A machine-learned model estimated all of the following values to approximate the stated functional; they are not calculations or measurements. Some random noise has been added.

For SiGe, ordered as zinc blende (the real alloy is random) containing Be substituting for Ge and the C_Ge substitutional defect as nearest neighbours, the pair binding energy (energy of the isolated neutral defects minus that of the neutral pair) at the ML-predicted HSE06 level of theory is -0.16 eV.
We report the ML-predicted HSE06 association energy (energy released on pairing, with all species neutral) for the Bi-on-Ge substitution next to one Pd atom in an interstitial position in germanium as about 0.3 eV.
For reference, the ML-predicted HSE06 pair stabilization energy (energy saved by combining two neutral defects into a neutral complex) for a complex of a substitutional Zn atom and Ru substituting for Si at nearest-neighbour separation in silicon is about 0.4 eV.
System: the 1NN complex of one W atom in an interstitial position with As on the Ge sublattice in Ge (Fd-3m); functional: ML-predicted HSE06; binding energy (cost of moving the two defects far apart, all species neutral): 0.4 eV.
System: the Ag interstitial with Nb substituting for Si as its nearest neighbour in silicon; functional: ML-predicted HSE06; neutral complex binding energy: about 2.4 eV.
For an extra Ru atom between lattice sites bound to a vacant site bordered by three C in substitutional positions in germanium, ML-predicted HSE06 gives the attachment energy (one extra neutral interstitial joining a neutral cluster, positive if bound) as 3.8 eV.
Note on the Ta-on-Si substitution and interstitial Na on neighbouring sites in Si: defect-pair binding energy (all species neutral, positive for attraction) with ML-predicted HSE06 is 1.4 eV.
In ML-predicted HSE06, the total binding energy (fully separated minus clustered, neutral charge states throughout) associated with the vacancy-dopant cluster SbIn2V in germanium is about 3.7 eV.
Using ML-predicted HSE06, we find that the binding energy (drop in energy from two distant neutral defects to one neutral pair) for a complex of an interstitial W atom and substitutional vanadium at nearest-neighbour separation in Si is about 2.1 eV.
The ML-predicted HSE06 number for the pair dissociation energy (energy needed to split the neutral pair into isolated neutral defects) of one Sr atom in place of a host Ge atom paired with Ag at a site normally held by Ge at nearest-neighbour distance in SiGe, ordered as zinc blende (the real alloy is random) is 0.8 eV.
Turning to Nb substituting for Si and one Zr atom in place of a host Si atom in adjacent positions in the SiGe, ordered as zinc blende (the real alloy is random) lattice (remark: all defects neutral), the ML-predicted HSE06 defect-pair binding energy amounts to about 0.46 eV.
When a defect pair in germanium with Mg occupying one Ge site next to interstitial Zr is treated with ML-predicted HSE06, the association energy (energy released on pairing, with all species neutral) is about 2.39 eV.
For the nearest-neighbour configuration of one Pt atom in an interstitial position and Te substituting for Si in Si, we find the ML-predicted HSE06 defect-pair binding energy (all species neutral, positive for attraction) to be 1.0 eV.
